Surrogate-model predictions for materials that may not exist (not calculations).

When Fe5Si3 in contact with BP(001) is calculated with ML-r2SCAN meta-GGA, the interface energy is 2.1 J/m².

We ran ML-r2SCAN meta-GGA on amorphous Ge61Ta17La14Te8 oxide (remark: a learned potential made the glass) and found that its static dielectric constant is 12.

When Ba4Sb2O9 [#176] is calculated with ML-r2SCAN meta-GGA, the mean linear thermal expansion at 300 K is 10 ppm/K.

When the CaRh2Sn2 (201) surface [#129] is calculated with ML-r2SCAN meta-GGA, the surface energy is 1.1 J/m2.

We ran ML-r2SCAN meta-GGA on Ba5Ca2Hf2Te2O17 [#163] and found that its hole mass is 4 m_e.

We ran ML-r2SCAN meta-GGA on the (11-1) surface of Tb2Ir2Cu [C2/c] and found that its adsorption energy of Cl by r2SCAN is -2.7 eV.

We ran ML-RPBE on the CTe (121) surface [#84] and found that its adsorption energy of CO by RPBE is -0.1 eV.

When strontium replacing lanthanum in La2O3 [#164] (in the growth limit that most favours this defect) is calculated with ML-r2SCAN with HSE06 band edges (remark: further charges may be stable), the formation energy with Fermi level in mid gap is -0.4 eV.